Machine-learning estimates, not calculations

formula, space group, case, theory, result
zinc-blende BAs, -, Co_i defect in the first coordination shell of the Ta-on-B substitution, ML-predicted HSE06, binding energy (positive if they attract) (Fermi level at the valence band's top) -0.8 eV
zinc-blende GaSb, -, C_Ga-N_Sb pair, surrogate HSE06, "complex binding energy, C_Ga(-1) + N_Sb(0) → C_Ga–N_Sb(-1) 0.53 eV"
"crystalline InGaZnO4, with Ga and Zn ordered in rows", -, Ti at a site normally held by Zn next to substitutional N on the O site, ML-estimated HSE06, neutral binding energy 2.09 eV
zinc-blende GaAs, -, Sn_Ga substitution beside Lu on the Ga site, ML-HSE06, pair binding energy (Lu_Ga(0) + Sn_Ga(+1) → Lu_Ga–Sn_Ga(+1)) -0.02 eV
monoclinic Ga2O3, -, Mg substituting for Ga beside a La atom occupying a Ga site, ML-predicted HSE06, charge-neutral pair binding energy 0.38 eV
HfSiO4, I41/amd, first-neighbour pair formed by substitutional Sc on the Si site and H at an interstitial site, estimated HSE06, binding energy with pair and constituents neutral 6.18 eV
cubic CdTe, -, complex of Hf substituting for Cd and an interstitial K atom at nearest-neighbour separation, ML-estimated HSE06, binding energy (positive if they attract) (Hf_Cd(+2) + K_i(+1) → Hf_Cd–K_i(+3)) -0.54 eV
CuAu-I ordered InGaAs2, -, "W_Ga-Li_i pair, an ordered alloy", ML-estimated HSE06, binding energy (positive if they attract) (Fermi level at the valence band's top) -0.48 eV
wurtzite AlN, P63mc, complex of a Se_N substitution and Zr on the Al site, ML-estimated HSE06, complex binding energy with E_F at the conduction band's bottom 1.28 eV
α-quartz SiO2, -, nearest-neighbour configuration of As on the Si sublattice and Ca at a site normally held by Si, ML-HSE06, binding energy with pair and constituents neutral 3.96 eV
elemental silicon, -, vanadium at a substitutional site next to nitrogen at an interstitial site, ML-hybrid DFT (HSE06), E_bind for E_F at the VBM (energy released on pairing) 0.49 eV
tetragonal SrTiO3, -, "nearest-neighbor pair of an extra, interstitial Cu atom and a Ca_Sr substitution", ML-HSE06, binding energy of the +3 complex 0.19 eV
h-BN, P63/mmc, complex of As at a N site and Si replacing a B atom, estimated HSE06, reaction energy gain for As_N(+1) + Si_B(+1) → As_N–Si_B(+2) -0.81 eV
zinc-blende SiGe, -, "complex of a N_Ge substitution and a Ge vacancy, an ordered alloy", ML-HSE06, fixed-charge binding energy for N_Ge(+1) + v_Ge(0) → N_Ge–v_Ge(+1) 0.64 eV
wurtzite ZnO, -, interstitial N atom with interstitial N as its nearest neighbour, ML-predicted HSE06, binding energy (positive if they attract) (N_i(+1) + N_i(+1) → N_i–N_i(+2)) 1.7 eV
rock-salt MgO, -, As_Mg-C_Mg pair, ML-predicted HSE06, energy released by the reaction As_Mg(+1) + C_Mg(+2) → As_Mg–C_Mg(+3) 1.1 eV
rhombohedral LaAlO3, -, substitutional Ga on the Al site directly beside Fe at an interstitial site, ML-HSE06, binding energy (positive if they attract) (Ga_Al(0) + Fe_i(0) → Ga_Al–Fe_i(0)) 0.14 eV
wurtzite BeO, -, "extra, interstitial Li atom beside a C_Be substitution", ML-HSE06, binding energy (positive if they attract) (C_Be(+2) + Li_i(+1) → C_Be–Li_i(+3)) -1.14 eV
sinoite (Si2N2O), -, As_N-S_N complex, ML-estimated HSE06, complex binding energy for total charge +1 0.13 eV
HfZrO4, Pc, "germanium on the zirconium site beside aluminum on the zirconium site, an ordered alloy", ML-predicted HSE06, complex binding energy for total charge 0 0.4 eV
m-ZrO2, -, Be interstitial and the O interstitial on neighbouring sites, ML-HSE06, complex binding energy for total charge 0 1.49 eV
cuprite Cu2O, -, Lu on Cu's site next to interstitial F, estimated HSE06, binding energy with the Fermi level at the conduction band's bottom 0.73 eV
germanium, -, Te_Ge-H_i pair, estimated HSE06, binding energy at E_F = the valence band's top 0.41 eV
"zircon, ZrSiO4", -, 1NN complex of Se occupying one O site with In on the Zr sublattice, estimated HSE06, defect-pair binding energy for In_Zr(+1) + Se_O(+3) → In_Zr–Se_O(+4) 1.37 eV
bulk 2H-WSe2, -, tantalum replacing a tungsten atom beside molybdenum on the tungsten site, estimated HSE06, binding energy of the neutral pair -0.16 eV
cassiterite (SnO2), -, As_Sn-Ta_Sn pair, estimated HSE06, pair binding energy for a Fermi level at the conduction band's bottom 0.85 eV
monoclinic HfO2, P21/c, substitutional Al on the Hf sublattice paired with interstitial Ni, estimated HSE06, binding energy with pair and constituents neutral 3.66 eV
beta-Si3N4, -, nearest-neighbor pair of substitutional titanium on the silicon sublattice and gallium at a nitrogen site, ML-HSE06, binding energy for all-neutral constituents 0.77 eV
α-CaF2, -, complex of substitutional Be on the Ca site and the Li_i defect at nearest-neighbour separation, ML-HSE06, binding energy of the neutral pair 1.82 eV
α-Al2O3, -, Li on Al's site next to a vacancy of O, ML-estimated HSE06, neutral binding energy 7.49 eV
cubic ZnS, -, interstitial Cl next to interstitial K, ML-estimated HSE06, binding energy (positive if they attract) (between neutral defects) 3.06 eV
4H-SiC, -, As at a Si site paired with interstitial Cu, ML-predicted HSE06, binding energy (positive if they attract) (between neutral defects) 1.2 eV